Output of a DFT surrogate (not calculations)

an ML model of the study of adsorption in HSE06 (starting from r2SCAN's structures) gives the monoclinic La₄GeZr₃ (101̄) surface [P2₁/m] a DFT-HSE06 adsorption energy of atomic chlorine of -3.02 eV.
ML-DFT (r2SCAN) gives V₃Ba in contact with a-ZrO₂ (remark: a learned potential made the glass; this method failed a lab check) an EWF of 3.57 eV.
ML-DFT (r2SCAN) predicts that the tetragonal CaPt₂Ge₂ (112) surface [P4/nmm] has a WF of 4.10 eV.
ML-r2SCAN on a learned potential's paths gives barium vacancy migration in orthorhombic Ba₃As₂O₈ [Cmce] (ion charge: 2, path: the easiest) a migration barrier of 1.24 eV.
ML-DFT (r2SCAN) gives K3BiO [P1] an isotropic average of the lattice thermal conductivity tensor at 300 K without isotopic disorder (phonon Boltzmann equation, r2SCAN meta-GGA) of 0.52 W m-1 K-1.
ML-DFT (r2SCAN) gives cubic CaRh₂Ge₃ [Pn3̄m] a compression modulus of 120 GPa.
ML-DFT (r2SCAN) predicts that orthorhombic ordered AuIn₀.₅Ga₂.₅ [Immm] has a plasma frequency ω_p of 6.53 eV.
ML-HSE06 with spin–orbit coupling gives the junction between Mg₀.₀₆₂₅Cd₀.₁₂₅Zn₀.₈₁₂₅O and GaN grown on ZnO(101̄0) (remark: this method failed a lab check) a valence band offset (Mg₀.₀₆₂₅Cd₀.₁₂₅Zn₀.₈₁₂₅O relative to GaN) of 0.01 eV.
ML-r2SCAN with HSE06's shift gives glassy yttrium silicon germanium oxide (Y₀.₄₃Si₀.₄₂Ge₀.₁₅O₁.₇₈₅) (remark: a learned potential made the glass; this method failed a lab check) a predicted Tauc gap energy E_T of 5.84 eV.
ML-DFT (r2SCAN) gives PdIr2Ni [C2/m] a compression modulus of 278 GPa.
ML-DFT (r2SCAN) gives the trigonal ZrThNi₆B (112̄0) surface [P3m1] a surface formation energy of 2.04 J/m2.
an ML model of a learned potential predicts that glassy Se-S-As-Sb (16 at.% S, 7 at.% As and 7 at.% Sb, balance Se) has a density (d) of 4.01 g/cm3.